Estimates, from a fitted model

Columns: ML-estimated band gap [electron volts]; ML-estimated fusion temperature [K]
InSb2ClO4 | 2.8 1095
Sn0.92Te0.08Se | 0.74 949
K1.92Rb0.08TiBr6 | 1.7 812
GeS0.31Se0.69 | 1.3 864
CaMg1.15Zn0.85N2 | 2.5 1562
CoO4Ru | 0.10 1455
Gd2Mg2MnFe2O9 | 1.9 1836
Ba5In4Se10 | 2.0 1249
CaLi2S2 | 4.4 1723
Cs2ZrBr0.8Cl3.2I2 | 2.9 955
Br2Ni5O4 (Ibam) | 2.8 1561
AgPbSbSe3 (P21/c) | 0.9 855
Ce2.94Tb0.06Ag0.81SnS7 | 1.9 1656
Ba4Ga8Ge13.5Si1.5 | 0.46 885
As2S7SbTl2 | 1.8 665
Ba3FeSe4Cl | 1.3 1399
GeSe0.95S0.05 | 1.2 855
AgNbO7S2 | 3.0 892
Cd0.9Hg0.1Al2Ag3Te5 | 1.8 1051
Sb2FeS | 0.33 1109
N3NbTi | 1.3 1978
Cd0.99Be0.01SnF6 (R-3) | 6.5 1041
V3.92Sb0.08Cu3S8 | 0.58 1353
AgRbS3Zr | 1.8 1269
LaLiS3 | 2.3 1228
Ba3Er2S16Sb4 | 2.1 1151
HGe2O5 | 5.0 1051
AlP2Rb3 | 1.6 1027
Ca7H12I2 | 3.8 1240
Ag2In2Se3S (C2) | 1.5 1144
Ag0.5SnBi1.75S3.96Se0.04 | 1.0 975
Ge4Pt3Se11 | 1.3 1024